Estimated by a model fitted to DFT

estimated HSE run on cubic cerium(IV) oxide, lanthanum replacing cerium neighboring interstitial potassium (La_Ce–K_i) finished: association energy (energy cost of separating the pair) for (La_Ce–K_i)^{+1} formed from La_Ce^{0} + K_i^{+1} = 0.31 eV
estimated HSE run on cubic indium sesquioxide, tin replacing indium neighboring interstitial chromium (Sn_In–Cr_i) finished: association energy (energy cost of separating the pair) for Fermi energy at the conduction band edge = 0.07 eV
ML-HSE run on alpha-gallium(III) nitride, tin replacing gallium neighboring interstitial fluorine (Sn_Ga–F_i) finished: association energy (energy cost of separating the pair) for (Sn_Ga–F_i)^{0} formed from Sn_Ga^{+1} + F_i^{-1} = 0.62 eV
ML-predicted HSE run on zinc-blende GaP (F-43m), In on Ga's site next to Ni on Ga's site finished: association energy (energy cost of separating the pair) for (In_Ga–Ni_Ga)^{0} formed from In_Ga^{0} + Ni_Ga^{0} = 0.03 eV
surrogate HSE run on hafnon (hafnium orthosilicate), gallium replacing silicon neighboring phosphorus replacing silicon (Ga_Si–P_Si) finished: association energy (energy cost of separating the pair) for (Ga_Si–P_Si)^{-2} formed from Ga_Si^{-1} + P_Si^{-1} = -0.13 eV
estimated HSE run on hexagonal lanthanum(III) oxide, potassium replacing lanthanum neighboring strontium replacing lanthanum (K_La–Sr_La) finished: association energy (energy cost of separating the pair) for neutral defects = 0.72 eV
estimated HSE run on romarchite (stannous oxide), phosphorus replacing oxygen neighboring silicon replacing tin (P_O–Si_Sn) finished: association energy (energy cost of separating the pair) for (P_O–Si_Sn)^{0} formed from P_O^{-1} + Si_Sn^{0} + h⁺ = 0.6 eV
estimated HSE run on diamond cubic elemental silicon, substitutional iodine neighboring substitutional nitrogen (I_Si–N_Si) finished: association energy (energy cost of separating the pair) for neutral defects = 2.64 eV
estimated HSE run on anatase titania, carbon replacing oxygen neighboring antimony replacing titanium (C_O–Sb_Ti) finished: association energy (energy cost of separating the pair) for (C_O–Sb_Ti)^{-1} formed from C_O^{-2} + Sb_Ti^{+1} = 0.67 eV
surrogate HSE run on alpha-aluminium oxide (R-3c, #167), barium replacing aluminum neighboring tellurium replacing oxygen (Ba_Al–Te_O) finished: association energy (energy cost of separating the pair) for (Ba_Al–Te_O)^{0} formed from Ba_Al^{-1} + Te_O^{+1} = 1.61 eV
surrogate HSE run on sinoite (disilicon dinitride oxide), molybdenum replacing silicon neighboring tin replacing silicon (Mo_Si–Sn_Si) finished: association energy (energy cost of separating the pair) for neutral defects = 0.21 eV
ML-HSE run on C (Fd-3m), As on C's site next to interstitial Fe finished: association energy (energy cost of separating the pair) for (As_C–Fe_i)^{+1} formed from As_C^{+1} + Fe_i^{0} = 0.35 eV